Surrogate-model predictions

Q: What does ML-r²SCAN+rVV10 give for tetragonal Sn(110) on bct In(101)?
A: The separation work is 1 J m-2.

Task: estimate the ML-r²SCAN+rVV10 result for rutile-type IrO2(110) on cubic MgAu(100).
Answer: separation work 4.11 J m-2

Q: What does ML-r²SCAN+rVV10 give for tetragonal Pd4Se(001) on cubic ScSe(100)?
A: The separation work is 2.83 J m-2.

Task: estimate the ML-r²SCAN+rVV10 result for the OsO2(101) (rutile type)–Sr(111) interface (remark: this method has passed no lab check, and failed one on pairs that react).
Answer: ideal work of separation (W_sep) 2.64 J m-2